Estimates, from a fitted model

Columns: ML-estimated bandgap [electron volts]; ML-estimated heat of formation [eV/atom]
Gd$_{0.28}$Y$_{1.72}$O$_3$: 5.70 -3.9
TiPt$_{0.15}$Ni$_{0.85}$W$_{0.028}$O$_3$: 2.39 -2.4
Fe$_{1.6}$Co$_{0.4}$O$_3$ (#167): 1.82 -1.7
Pb$_{0.94}$Sr$_{0.06}$SbO$_2$I: 2.56 -1.2
AlV$_{2.1}$As$_{0.9}$O$_9$: 2.85 -2.3
Ga$_{0.99}$Al$_{0.01}$As: 1.44 -0.41
ZnTl$_2$SiTe$_4$ (#82): 1.04 -0.34
BeGaSe3: 2.75 -0.80
Pr(InSe$_2$)$_3$: 0.99 -1.0
Pb$_{0.92}$Ba$_{0.08}$TiO$_3$: 3.62 -2.6
Sr$_2$ZnBAs$_3$: 1.31 -0.73
YB4P4: 1.09 -0.62
Al$_{0.2}$In$_{0.8}$As$_{0.75}$Sb$_{0.25}$: 0.62 -0.29
K$_{1.2}$Cs$_{0.8}$Ag$_3$Sm$_3$S$_7$: 2.31 -1.6
Na2Se7V2Zn: 1.17 -0.8
RbCd$_4$(RhO$_3$)$_3$: 1.32 -1.2
Mg2Cd2Bi4TeS9: 1.23 -0.67
RbSn0.9Ge0.1PS5: 2.54 -0.72
PdTl4I6: 1.47 -0.51
Sr$_3$YRhO$_6$: 2.56 -2.9
EuFeGeSe4: 1.59 -0.9
PbBi$_{0.42}$Sb$_{1.58}$Te$_4$: 0.21 -0.20
Lu$_{0.36}$Tb$_{0.64}$VO$_4$: 3.56 -3.2
NdBiW$_2$O$_9$ (#62): 3.29 -2.4
Ba2ScAlS5: 3.16 -2.1
Ir$_8$Cl$_2$O$_{11}$: 1.75 -0.67
SiNiAg2Se4 (I-4): 1.15 -0.33
MgP$_2$: 2.12 -0.53
Ca$_3$Ho$_2$Sc$_3$Si$_{12}$N$_{23}$: 4.29 -1.6
Tl0.1Pb0.9S: 0.87 -0.48
Cr$_2$C$_{0.09}$O$_{2.91}$: 2.98 -2.3
Cs$_{0.5}$Ag$_{0.5}$NaZnO$_2$: 2.61 -1.4